Throughout this document, values are a machine-learned model's estimates of what the named functional would produce, not calculations or measurements. Some random noise has been added.

With ML-r2SCAN+rVV10, the relaxed work of separation (cost per unit area of detaching the film, with the impurity on the more favourable face) for the Sb(0001)/Ta$_{2}$O$_{5}$(100) (B-type pentoxide type) interface with S impurities at 1.0e15 cm⁻² (remark: this method failed a lab check: a work of adhesion's change between two substrates) is 0.5 J m-2.
The ML-r2SCAN+rVV10 data give the film-substrate work of separation (including relaxation, with the impurity remaining on the surface where it is more stable) for Os(0001) bonded to B-terminated ScB$_{2}$(0001) (aluminium diboride type) with 11.7 atoms/nm² of F in between (remark: this method has passed no lab check, and failed one on pairs that react) as 0.6 J m-2.
If you need the film-substrate work of separation (including relaxation, with the impurity remaining on the surface where it is more stable) for RuAl(110) on Al$_{2}$O$_{3}$(100) (β-gallia structure) with Al impurities at 3.1e14 cm⁻² between them (remark: not checked against measurements), ML-r²SCAN gives about 0.49 J m-2.
The ML-r²SCAN prediction for the work of adhesion (energy per area to part the interface into relaxed surfaces, leaving the impurity where the energy is lower) of Au(001)/TiN(001) (rock salt type) with 2/3 ML of N between film and substrate (remark: not checked against measurements) is about 0.5 J m-2.
The ML-r2SCAN+rVV10 functional places the relaxed separation work (lower of the values for leaving the impurity on the film or on the substrate) for YOF(0001) (rhombohedral oxyfluoride type) coated with Cr(110), with S at a dose of 6.0e14 cm^-2 at the boundary (remark: this method failed a lab check: a work of adhesion's change between two substrates) at 0.37 J m-2.
What does ML-r²SCAN give for the relaxed separation work (lower of the values for leaving the impurity on the film or on the substrate) of Ru(0001) in contact with HfO$_{2}$(001) (tetragonal zirconia structure) across an interface containing H at 13.1 atoms per nm² (remark: not checked against measurements)? 0.2 J m-2.
Based on ML-r²SCAN, the relaxed work of separation (impurity left on the energetically preferred surface) for CoSi(001) (FeSi type) coated with Ga(010), with 6.3 atoms of F per square nanometre at the boundary (remark: not checked against measurements) is estimated at 1.38 J m-2.
Density functional theory with ML-r2SCAN+rVV10 puts the work of adhesion (energy per area to part the interface into relaxed surfaces, leaving the impurity where the energy is lower) for Au(001)/RuSi(110) (caesium chloride type) with an amount of H equivalent to 1 ML between film and substrate (remark: this method has passed no lab check, and failed one on pairs that react) at about 1.47 J m-2.
